ML estimates for materials that may not exist (not simulated directly):

PtAl2 on InP(001) was studied in ML-r²SCAN with HSE06 band edges (remark: this method failed a lab check), where its electron barrier height equals 0.40 eV.
TaV2 on 4H-SiC(000-1) was studied in ML-r²SCAN with HSE06 band edges (remark: this method failed a lab check), where its electron barrier height equals 1.34 eV.
the rhodium monoarsenide–3C-SiC(110) interface was studied in ML-r²SCAN with HSE06 band edges (remark: this method failed a lab check), where its electron barrier height equals 0.66 eV.
the rhodium germanide–gallium nitride (000-1) interface was studied in ML-r²SCAN with HSE06 band edges (remark: this method failed a lab check), where its electron barrier height equals 1.10 eV.
Within ML-r²SCAN with HSE06 band edges, YGa6 on AlGaSb2(001) (remark: this method failed a lab check) is found to have an electron barrier height of 0.30 eV.
ScCu2Ga on F-terminated diamond(111) was studied in ML-r²SCAN with HSE06 band edges (remark: this method failed a lab check), where its electron barrier height equals 0.50 eV.
the ZrCu5–germanium(110) interface was studied in ML-r²SCAN with HSE06 band edges (remark: this method failed a lab check), where its electron barrier height equals 0.43 eV.
Within ML-r²SCAN with HSE06 band edges, Re2P on AlGaN2(0001) (remark: this method failed a lab check) is found to have an electron barrier height of 1.55 eV.